# Surrogate-model predictions for materials that may not exist

With ML-r2SCAN+rVV10, we obtain for amorphous Zn76Ga18Sn6 oxide (remark: a learned potential made the glass) an energy of formation ΔEf of -1.7 eV/atom.
Calculations on a MgGa2/AlGaN2(10-10) Schottky contact with ML-r2SCAN with HSE06 band edges (remark: this method failed a lab check) yield a Schottky barrier Φn of 1.9 eV.
Calculations on Sm18Si4As17 in P-3m1, trigonal with ML-r2SCAN+rVV10 (remark: 4f levels left out) yield an estimated energy gap of 0.0 eV.
With ML-r2SCAN with HSE06's shift, we obtain for amorphous Zr96Ti4 oxide (remark: a learned potential made the glass; this method failed a lab check) an estimated Tauc band gap of 4.8 eV.
Calculations on an AuIn2(111) contact to ML BiOI with ML-r2SCAN+rVV10 with HSE06 band edges (remark: this method failed a lab check) yield a Schottky barrier Φn of -0.4 eV.
With ML-r2SCAN+rVV10, we obtain for AlWO4(20-1) [C2/m] covered by TiS3(001) [P2_1/m] (remark: this method failed a lab check) a work of interfacial separation of 0.3 J m⁻².
With ML-HSE06, we obtain for C4H2KN3O in P2_1/c, monoclinic (remark: without LO-TO splitting) a highest Γ-point phonon frequency of 3446 cm^-1.
With ML-r2SCAN, we obtain for glassy Si0.89Y0.11O1.274N0.448 (remark: a learned potential made the glass) a per-atom formation energy of -2.4 eV/atom.
With ML-HSE06, we obtain for the HfCdSi2Ge4N10(102) surface in I-4, tetragonal (from the bulk band edges) an ionization energy of 6.7 eV.
With ML-r2SCAN+U, we obtain for the (10-11) surface of Cr3Co3WS9O3 in R3m an ionization energy of 5.7 eV.
Calculations on CsNaMoO2F4 in P4/nmm, tetragonal with ML-HSE06 yield a high-frequency relative permittivity of 2.3.
Calculations on NiC4N6 (nickel dicyanamide) in P4_2/mnm, tetragonal with ML-r2SCAN (remark: without LO-TO splitting) yield a highest Γ-point phonon frequency of 2445 cm^-1.
Calculations on ReBiTe6O12 in C2, monoclinic with ML-r2SCAN yield a mh* of 7 m0.
With ML-r2SCAN, we obtain for a ScCo/BeTe(110) Schottky contact an interface energy E_int of 0.1 J m⁻².
Calculations on a Mg_{i} center in LaAs2 (lanthanum diarsenide) in P2_1/c, monoclinic with ML-HSE06 (remark: further charges may be stable) yield a (+1/0) CTL above the VBM of 0.3 eV.
Calculations on Mo(110) on Mo-ended MoB2(0001) (rhombohedral MoB2 structure) with ML-r2SCAN+rVV10 (remark: this method failed a lab check) yield a work of separation (WoS) of 5.6 J m⁻².